Within ML-r²SCAN with hybrid band edges, an a-LaHfO₄/GaN gate stack (remark: a learned potential made the glass; this method failed a lab check) is found to have an electron barrier of 1.90 eV.